Surrogate-model predictions

Compound & Case & Functional & Rate-limiting migration barrier [eV] \\
\hline
monoclinic HfO2 & diffusing Re interstitials, q = +3 & surrogate r2SCAN & 3.08 \\